formula	symmetry	system	method	remark	acceptor ionization energy (0/−) [eV]
FeAs4	C222_1, no. 20	C at the As position	ML-r2SCAN with HSE06 band edges	further charges may be stable	0.71
NbAg3S4	P-43m, no. 215	S vacancy	ML-r2SCAN+rVV10 with HSE06 band edges	further charges may be stable	2.44
Ba2P2Ru9AuO26	Cmcm, no. 63	Ru vacancy	ML-r2SCAN with HSE06 band edges	further charges may be stable	0.63
Ag3Sr4NaSe4F4	Ima2, no. 46	antisite Se on the F sublattice	ML-hybrid DFT (HSE06)	further charges may be stable	0.37
CaMoO4 (calcium molybdate)	I4_1/a, no. 88	Ag at the Ca position	ML-r2SCAN with HSE06 band edges	further charges may be stable	1.88
Sr2TaN3	C2/m	Li on Sr's site	ML-r2SCAN with HSE06 band edges	further charges may be stable	0.19
In2GeTe	I-42d, no. 122	Ti at the Ge position	ML-r2SCAN+rVV10 with HSE06 band edges	further charges may be stable	0.42
Sn2Ca5As6	P2/m, no. 10	Li at the As position	ML-r2SCAN with HSE06 band edges	further charges may be stable	0.32
Pa3NpN7	C2/m	Al on Np's site	ML-DD-RSH-CAM	further charges may be stable	0.71
Mg8Bi2Te5	C2, no. 5	Te vacancy	ML-hybrid DFT (HSE06)	further charges may be stable	1.83
Ga3SbO7	P-1, no. 2	N at the O position	ML-hybrid DFT (HSE06)	further charges may be stable	1.94
Ga3Dy4CaAs5S4	P-1, no. 2	antisite As on the S sublattice	ML-r2SCAN with HSE06 band edges	further charges may be stable; 4f levels left out	0.03
Rb2Te3	Pnma	P on Te's site	ML-r2SCAN+rVV10 with HSE06 band edges	further charges may be stable	1.04
CdBiSiS4	P-1, no. 2	S vacancy	ML-r2SCAN+rVV10 with HSE06 band edges	further charges may be stable	1.93
Ag2Zn3F8	C2/m	O on F's site	ML-r2SCAN with HSE06 band edges	further charges may be stable	1.94
ZnCd2Se3	Cc, no. 9	antisite Cd on the Se sublattice	ML-hybrid DFT (HSE06)	further charges may be stable	2.04
CaSc2TiO6	R3	Sc on Ti's site	ML-r2SCAN with HSE06 band edges	further charges may be stable	0.97
MnSr2Te3	Pnma, no. 62	Te vacancy	ML-hybrid DFT (HSE06)	further charges may be stable	2.10
ordered GaSb0.75As0.25	P-43m, no. 215	O at the As position	ML-r2SCAN+rVV10 with HSE06 band edges	further charges may be stable	0.28
PaGaO4	Cmcm, no. 63	O vacancy	ML-r2SCAN with HSE06 band edges	further charges may be stable	3.97
Cd3BeTe4	Amm2, no. 38	antisite Te on the Cd sublattice	ML-r2SCAN+rVV10 with HSE06 band edges	further charges may be stable	1.30
RbTbO2	R-3m	N on O's site	ML-hybrid DFT (HSE06)	further charges may be stable; 4f levels left out	2.41
CaGa2O4 (calcium gallate)	P2_1/c, no. 14	Li at the Ca position	ML-hybrid DFT (HSE06)	further charges may be stable	1.07
Zn5Se4S	Imm2	Se on Zn's site	ML-hybrid DFT (HSE06)	further charges may be stable	1.90